Formula & Symmetry & System & Theory & Remark & Result \\
\hline
Li2Tl2PaSe4 & C2/m & interstitial Pa, in the growth that favours it most & ML-r2SCAN with HSE06 band edges & further charges may be stable & energy of defect formation with the Fermi level at the gap centre 3.0 eV \\
Zr$_3$AlN (010) with a CdZnTe$_2$ (001) [zincblende (100)] overlayer & - & - & ML-r2SCAN+rVV10 & this method failed a lab check & work of separation (WoS) 2.4 J m⁻² \\
Rh$_{10}$NiAl$_4$TiMg$_4$ & Cm & - & ML-r2SCAN & - & predicted band-gap energy 0.0 eV \\
AgScSeS & P3m1 & F on Ag's site, in the growth that favours it most & ML-r2SCAN+rVV10 with HSE06 band edges & further charges may be stable & energy of defect formation with the Fermi level at the gap centre 1.0 eV \\
lanthanum orthotantalate (LaTaO$_4$) & P2/c & (010) surface plane & ML-r2SCAN+rVV10 & - & IP 7.3 eV \\
W–Ta–Si metallic glass (60 at.% W, 32 at.% Ta and 8 at.% Si) & - & - & ML-r2SCAN & a learned potential made the glass & formation energy 0.2 eV atom⁻¹ \\
SnTe (111) on top of MnO (100) & - & - & ML-r2SCAN+rVV10 with HSE06 band edges & - & ΔE$_v$ (SnTe relative to MnO) 1.4 eV \\
InAs–CdS$_{0.4375}$Se$_{0.1875}$Te$_{0.375}$ heterointerface, pseudomorphic on InP(001) & - & - & ML-HSE06+SOC & this method failed a lab check & ΔE$_c$ (CdS$_{0.4375}$Se$_{0.1875}$Te$_{0.375}$ relative to InAs) 0.4 eV \\
Ir$_3$MnCa$_2$Si$_4$ & P-4m2 & neutral vacant Si site, Si-rich & ML-r2SCAN & - & defect formation energy 2.1 eV \\
VNaO$_2$F$_2$ & P2$_1$ & O-site Cl & ML-DD-RSH-CAM & further charges may be stable & E(0/+) - E$_{VBM}$ 2.7 eV \\
a-GaInNbZnO$_x$ (Ga:In:Nb:Zn = 29:27:23:21) & - & - & ML-r2SCAN+rVV10 & a learned potential made the glass & Young's modulus 96 GPa \\
Ag$_2$BaO$_2$ & I4$_1$/amd & (100) surface plane, from the bulk band edges & ML-r2SCAN & - & IP 4.1 eV \\
Zr5Ir3 & P6122 & - & ML-r2SCAN & - & plasma frequency 2.3 eV \\
Be$_8$Cu$_4$Si$_3$Au & Pbam & - & ML-r2SCAN & - & predicted band-gap energy 0.0 eV \\
BiY$_6$P$_3$S$_2$ & C2/m & (119) surface plane & ML-RPBE & - & H adsorption energy (RPBE) 0.2 eV \\
a-Si-B-La-O-N (cation ratio Si:B:La = 55:23:22, N/(N+O) = 0.6) & - & - & ML-r2SCAN & a learned potential made the glass & static relative permittivity ε$_r$ 11 \\